Output of a DFT surrogate for possibly hypothetical materials (not first-principles results).

Compound, Space group, Method, me* [m_e]
C11H8FNO, P-1, ML-r²SCAN+rVV10, 5.9